A fitted model's guesses for possibly hypothetical materials (not calculations)

| formula | space group | system | method | unrelaxed formation energy [eV] |
|---|---|---|---|---|
| AgCrTe2 | R3m | point defect V_Ag^0, Ag-rich limit | ML-DFT (r2SCAN) | 0.434 |